1. A15 W, dilute Si impurity: ML-r²SCAN solution enthalpy referenced to the pure solute element 0.19 eV
2. Ag (I4₁/amd), dilute Ru impurity: ML-r²SCAN solution enthalpy referenced to the pure solute element 2.00 eV
3. Ta (Im-3m), dilute Mg solute: ML-r²SCAN solution enthalpy referenced to the pure solute element 1.17 eV
4. Sb (R-3m), dilute Cr impurity: ML-r2SCAN+rVV10 solution enthalpy referenced to the pure solute element 1.01 eV
5. Re (P63/mmc), dilute Si solute: ML-r²SCAN solution enthalpy referenced to the pure solute element 0.02 eV
6. C (P6₃/mmc), dilute S impurity: ML-r2SCAN+rVV10 solution enthalpy referenced to the pure solute element 4.54 eV
7. Zr (P6/mmm), dilute Mg impurity: ML-r²SCAN solution enthalpy referenced to the pure solute element 0.26 eV
8. Ni (Fm-3m), dilute S solute: ML-r²SCAN solution enthalpy referenced to the pure solute element 0.42 eV
9. Co (P6₃/mmc), dilute Zr impurity: ML-r²SCAN solution enthalpy referenced to the pure solute element 0.28 eV
10. Sn (I4₁/amd), dilute Hf impurity: ML-r²SCAN solution enthalpy referenced to the pure solute element 0.70 eV
11. Bi (Fm-3m), dilute Sr impurity: ML-r²SCAN solution enthalpy referenced to the pure solute element -1.74 eV
12. Ru (Im-3m), dilute Sn impurity: ML-r²SCAN solution enthalpy referenced to the pure solute element 0.36 eV
13. face-centered cubic Au, dilute Si impurity: ML-r²SCAN solution enthalpy referenced to the pure solute element 0.98 eV
14. fcc Al, dilute Mn impurity: ML-r²SCAN solution enthalpy referenced to the pure solute element -0.61 eV
15. Pt (Fm-3m), dilute Mn impurity: ML-r²SCAN solution enthalpy referenced to the pure solute element -2.15 eV
16. Zn (Fm-3m), dilute Ir impurity: ML-r²SCAN solution enthalpy referenced to the pure solute element -0.64 eV
17. Mn (Im-3m), dilute Ti impurity: ML-r²SCAN solution enthalpy referenced to the pure solute element -0.40 eV
18. Ge (Im-3m), dilute Si solute: ML-r²SCAN solution enthalpy referenced to the pure solute element 0.37 eV
19. Nb (Im-3m), dilute Zn solute: ML-r²SCAN solution enthalpy referenced to the pure solute element -0.06 eV
20. fcc Ti, dilute P impurity: ML-r²SCAN solution enthalpy referenced to the pure solute element -1.95 eV
21. Fe (Im-3m), dilute Al impurity: ML-r²SCAN solution enthalpy referenced to the pure solute element -0.73 eV
22. beta-Ca, dilute Al impurity: ML-r²SCAN solution enthalpy referenced to the pure solute element 0.03 eV